# Predictions of a model fitted to DFT for materials that may not exist (not calculations)

* Hf-Ag-Sn glass (18 at.% Ag and 10 at.% Sn, balance Hf): ML-r2SCAN+rVV10 (remark: a learned potential made the glass) Young's modulus 91 GPa
* Ag-S-Si-Te glass (29 at.% S, 16 at.% Si and 16 at.% Te, balance Ag): ML-r2SCAN+rVV10 (remark: a learned potential made the glass) Young's modulus 35 GPa
* Fe-Ta-Co-B glass (18 at.% Ta, 15 at.% Co and 9 at.% B, balance Fe): ML-r²SCAN (remark: a learned potential made the glass; the modulus is about 15% above a fully relaxed glass's) Young's modulus 159 GPa
* amorphous Hf44Al42Ca14 oxide: ML-r2SCAN+rVV10 (remark: a learned potential made the glass) Young's modulus 134 GPa
* C:H glass (17 at.% H, 2.166 g/cc): ML-r2SCAN+rVV10 (remark: a learned potential made the glass) Young's modulus 243 GPa
* calcium silicon aluminum oxide glass (Si/(Ca+Si+Al) = 0.31, Al/(Ca+Si+Al) = 0.14): ML-r2SCAN+rVV10 (remark: a learned potential made the glass) Young's modulus 77 GPa
* amorphous Te37Bi36Pb27 oxide: ML-r2SCAN+rVV10 (remark: a learned potential made the glass) Young's modulus 34 GPa
* tantalum germanium aluminum oxide glass (Ge/(Ta+Ge+Al) = 0.25, Al/(Ta+Ge+Al) = 0.08): ML-r2SCAN+rVV10 (remark: a learned potential made the glass) Young's modulus 84 GPa